Approximate values from a learned model for real and hypothetical materials (not simulated directly)

ML-r2SCAN+rVV10 run on amorphous B70Fe30 at 3.190 g/cm³ (remark: a learned potential made the glass) finished: formation energy = 0.26 eV per atom
ML-r2SCAN+rVV10 run on amorphous Si55Y23In13Sr9 oxide (remark: a learned potential made the glass) finished: formation energy = -3.07 eV per atom
ML-r2SCAN+rVV10 run on amorphous magnesium-barium-antimony (42 at.% Mg, 6 at.% Ba and 52 at.% Sb) (remark: a learned potential made the glass) finished: formation energy = -0.34 eV per atom
ML-r2SCAN+rVV10 run on amorphous B24Y53H23 at 2.522 g/cm³ (remark: a learned potential made the glass) finished: formation energy = -0.20 eV per atom
ML-r2SCAN+rVV10 run on amorphous Al72P28 oxide (remark: a learned potential made the glass) finished: formation energy = -2.97 eV per atom
ML-r2SCAN+rVV10 run on amorphous tungsten-indium-arsenic-sulfur (63 at.% W, 15 at.% In, 18 at.% As and 4 at.% S) (remark: a learned potential made the glass) finished: formation energy = 0.30 eV per atom
ML-r2SCAN+rVV10 run on amorphous Sn18.7Nb11.4In1.6O68.3 (remark: a learned potential made the glass) finished: formation energy = -2.17 eV per atom
ML-r2SCAN+rVV10 run on amorphous Al32.7Li6.3Si2.9O58.1 (remark: a learned potential made the glass) finished: formation energy = -3.12 eV per atom